Machine-learning estimates, not calculations

Formula & Space group & Case & Functional & Remark & Result \\
\hline
diamond (carbon) & - & complex formed by Be at an interstitial site and vanadium at an interstitial site & ML-predicted HSE06 hybrid DFT & shallow levels aren't counted & donor level (+/0) above E$_{v}$ 3.39 eV \\
rutile TiO2 & P42/mnm & C_Ti substitution next to a Ta atom occupying a Ti site & estimated HSE06 & shallow levels aren't counted & thermodynamic charge transition level (+4/+3) from the valence band 0.16 eV \\
3C-SiC & F-43m & Sb-on-Si substitution directly beside one Ga atom in place of a host C atom & surrogate HSE06 & shallow levels aren't counted & +2/+1 thermodynamic level (from VBM) 0.19 eV \\
beta-Ga2O3 & C2/m & Al on the Ga sublattice adjacent to the Mo_Ga substitutional defect & ML-HSE06 & shallow levels aren't counted & ε(+2/+1) above the valence band maximum 2.04 eV \\
bulk 2H-WSe2 & - & complex of a single Ti atom replacing W and substitutional Sc on the W site at nearest-neighbour separation & ML-predicted HSE06 & shallow levels aren't counted & ε(+1/0) above the valence band maximum 0.01 eV \\
HfZrO4 & Pc & Cd on Hf's site next to La on Hf's site, an ordered alloy & ML-HSE06 & shallow levels aren't counted & thermodynamic charge transition level (+1/0) from the valence band 0.66 eV \\
rock-salt MgO & - & P_Mg substitution beside a Ga atom occupying a Mg site & ML-estimated HSE06 & shallow levels aren't counted & -1/-2 charge-state transition energy above the VBM 5.63 eV \\
h-BN & P63/mmc & one Fe atom in place of a host B atom with a single Cl atom replacing N as its nearest neighbour & ML-predicted HSE06 & shallow levels aren't counted & +2/+1 charge-state transition energy above the VBM 0.53 eV \\
theta-Al2O3 & C2/m & interstitial Fe next to interstitial H & estimated HSE06 & shallow levels aren't counted & ε(+3/+2) − E_V 1.48 eV \\
diamond cubic Si & Fd-3m & interstitial Cl next to interstitial Fe & estimated HSE06 & shallow levels aren't counted & ε(+2/+1) referenced to the valence band edge 0.14 eV \\
α-quartz SiO2 & - & P_Si-Na_i pair & ML-estimated HSE06 & shallow levels aren't counted & transition level above valence band (+2/0) 4.39 eV \\
bulk 2H-WS2 & - & Re_W-V_S complex & ML-estimated HSE06 & shallow levels aren't counted & transition level for +1/0 relative to the VBM 0.22 eV \\
zinc-blende GaAs & - & Cd substituting for Ga beside Br replacing an As atom & estimated HSE06 & shallow levels aren't counted & thermodynamic charge transition level (+1/-1) from the valence band 1.32 eV \\
monoclinic HfO2 & - & In on Hf's site next to La on Hf's site & surrogate HSE06 & shallow levels aren't counted & position of the 0/-2 level above the VBM 1.31 eV \\
β-Si3N4 & - & vanadium interstitial neighboring an O dopant on a N site & estimated HSE06 & shallow levels aren't counted & transition level above valence band (0/-1) 3.92 eV \\
bixbyite In2O3 & - & substitutional Cd on the In sublattice paired with a V_In vacancy & estimated HSE06 & shallow levels aren't counted & transition level for +1/0 relative to the VBM 1.03 eV \\